Output of a DFT surrogate for possibly hypothetical materials (not simulated directly):

[ML-r2SCAN+rVV10 with HSE06 band edges] NdOCl(001)/Zn₃P₂(101) heterointerface (remark: 4f levels left out): hole barrier from the film into the substrate = -3.81 eV